Compound  Space group  Method  Resistivity times mean free path [×10⁻¹⁶ Ω m²]
Zr4Ta2P6Ru11  Cm  ML-r²SCAN  29.5